Estimated by a model fitted to DFT

1. Si (Fd-3m), nickel migration by the vacancy mechanism, diamond-cubic, on Si's site, paired with a vacancy of Si, charge -2: ML-estimated r2SCAN migration enthalpy 1.47 eV
2. 4H-SiC, Zn replacing a Si atom paired with interstitial Co: ML-estimated HSE06 (remark: shallow levels aren't counted) E(+1/0) − E_VBM 0.49 eV
3. polar orthorhombic HfO2 (Pca21), Sc on Hf's site next to interstitial Cr: surrogate HSE06 (remark: shallow levels aren't counted) -2/-3 ionization level above the VBM 5.52 eV
4. α-Al2O3 (R-3c), nearest-neighbor pair of lithium replacing an aluminum atom and beryllium at an aluminum site: surrogate HSE06 binding energy (positive if they attract) (between neutral defects) 0.93 eV
5. β-Ga2O3, 1NN complex of C substituting for O with a vacancy left by a missing Ga atom: surrogate HSE06 fixed-charge binding energy (q = -3) 0.29 eV
6. ZrO2, Au_i(-1), tetragonal: ML-estimated HSE06 migration barrier 1.35 eV